Q: What does ML-r2SCAN+rVV10 give for ZnBe3Se4 (P63mc)?
A: The hole effective mass m$_{p}$* is 0.70 mₑ.

Q: What does ML-r2SCAN give for Er$_{3}$Si$_{2}$Ag$_{3}$Sn$_{11}$ (#2) (remark: without LO-TO splitting)?
A: The highest phonon wavenumber at q = 0 (without LO–TO splitting) is 281 1/cm.